Task: estimate the ML-r2SCAN result for crystalline Zr3Nb on amorphous Al2O3 (remark: a learned potential made the glass; this method failed a lab check).
Answer: effective gate work function φm,eff 3.67 eV

Task: estimate the ML-r²SCAN with HSE06's shift result for amorphous Ta43Sc37Hf20 oxide (remark: a learned potential made the glass; this method failed a lab check).
Answer: estimated Tauc gap 4.90 eV

Q: What does ML-r2SCAN give for the (301) surface of Er5Te2As3 (C2/m)?
A: The work function Φ is 3.15 eV.

Q: What does an ML model of a learned potential give for amorphous Se31Ga11S58?
A: The mass density ρm is 3.00 g/cm^3.

Q: What does ML-HSE06 give for Ge10H10CuN4O6 (No. 14)?
A: The estimated band gap is 2.94 eV.

Q: What does ML-r²SCAN with HSE06 band edges give for Ni_{Zr} in Zr3Sr2O8 (No. 12) (in the growth that favours it most) (remark: further charges may be stable)?
A: The formation energy with the Fermi level at midgap is 0.82 eV.

Q: What does ML-r²SCAN+rVV10 give for Ru3Ge2Sb5 (No. 217)?
A: The E_form is -0.23 eV/atom.

Q: What does ML-r²SCAN+rVV10 with HSE06 band edges give for a Nb2B3 (010) (Cmcm) contact to HfO2 (110) (Fm-3m) (remark: this method failed a lab check)?
A: The n-type barrier height is 1.55 eV.